ML-r²SCAN predicts that IrCoGe2 (Fm-3m) has a shear modulus of 33.1 GPa.
ML-r²SCAN gives the (10-10) surface of BaMgAg4 (P6_3mc) a work function φ of 2.67 eV.
ML-r²SCAN gives the (100) surface of Ca3Au3Al (C2/m) a work function φ of 2.85 eV.
ML-r2SCAN+rVV10 with HSE06 band edges predicts that MoSi2 (110)/1L-MoSSe (Se side down) (remark: this method failed a lab check) has a Schottky barrier height for electrons of 0.65 eV.
ML-r2SCAN with HSE06 band edges predicts that Ir2Si on N-terminated diamond(001) (remark: this method failed a lab check) has a Schottky barrier height for electrons of 3.28 eV.
ML-DD-RSH-CAM gives Sb on Ge's site in Ge3N4 (P31c) (remark: further charges may be stable) a transition level ε(−/0) measured from the VBM of 3.84 eV.
ML-DD-RSH-CAM predicts that La on Sr's site in SrCuScSe2S (Cmcm) (remark: further charges may be stable) has a transition level ε(0/+) measured from the VBM of 1.91 eV.
ML-r²SCAN predicts that Eu2CuSe3 (Pmmn) has an estimated E_gap of 0.00 eV.
ML-r2SCAN with HSE06's shift gives amorphous Ti0.49Ba0.34Si0.17O1.66 (remark: a learned potential made the glass; this method failed a lab check) an estimated E_Tauc of 4.52 eV.
an ML model of a dielectric-dependent hybrid with spin–orbit coupling predicts that the β-Al0.5In0.25Ga1.25O3–β-Al1.25In0.25Ga0.5O3 heterointerface, pseudomorphic on β-Al1.5In0.25Ga0.25O3(010) (remark: this method failed a lab check) has a hole barrier from β-Al0.5In0.25Ga1.25O3 into β-Al1.25In0.25Ga0.5O3 of 0.28 eV.
ML-r²SCAN predicts that Ca4La4IrPd31Al8 (Pmmm) has a bulk modulus B of 128 GPa.
ML-r²SCAN gives a-Al2O3 with a crystalline TiV metal gate, with 2 O/nm² at the interface (remark: a learned potential made the glass; this method failed a lab check) an effective work function (EWF) of 3.64 eV.
ML-r²SCAN gives LaNi4Ga6 (P-6m2) an estimated E_gap of 0.00 eV.
ML-r2SCAN+rVV10 with HSE06 band edges gives Fm-3m Pd (110)/P-42_1m CaSe3 (100) (remark: this method failed a lab check) a Schottky barrier height for electrons of 1.12 eV.
ML-r2SCAN+rVV10 with HSE06 band edges predicts that P4/mmm CoPt (001)/Fd-3m MgAl2O4 (100), fit 2 (remark: this method failed a lab check) has a Schottky barrier height for electrons of 3.16 eV.
ML-r²SCAN gives the (131) surface of MnV5C3 (Cm) a γ_surf of 2.63 J m⁻².
ML-r2SCAN+rVV10 with HSE06 band edges gives F-43m BP(111)B on Pm-3m Sr3BiN(100) a hole barrier from BP into Sr3BiN of -0.52 eV.
ML-r2SCAN with HSE06 band edges gives TiAl on SiGe(001) (remark: this method failed a lab check) a Schottky barrier height for electrons of 0.48 eV.
ML-r2SCAN with HSE06's shift predicts that amorphous Hf0.82Sn0.12La0.06O1.97 (remark: a learned potential made the glass; this method failed a lab check) has an estimated E_Tauc of 4.89 eV.
ML-r2SCAN+rVV10 with HSE06 band edges gives P6_3/mmc V2AlC (0001)/I4/mcm KN3 (001) (remark: this method failed a lab check) a Schottky barrier height for electrons of 2.96 eV.
ML-r²SCAN gives the (0001) surface of WRe3C4 (P-6m2) an E_ads of CH3 (r2SCAN) of -0.26 eV.
ML-r²SCAN gives NdTiAsO5 (P2_1/c) a static relative permittivity of 17.1.
ML-HSE06 with spin–orbit coupling gives the In0.8125Ga0.1875As0.6875P0.3125–InAlAs (In fraction 0.4375) heterointerface, pseudomorphic on InP(001) (remark: this method failed a lab check) an electron barrier from In0.8125Ga0.1875As0.6875P0.3125 into In0.4375Al0.5625As of 0.60 eV.
ML-r2SCAN with HSE06's shift predicts that amorphous Ge28Se31Te41 (remark: a learned potential made the glass; this method failed a lab check) has an estimated E_Tauc of 0.87 eV.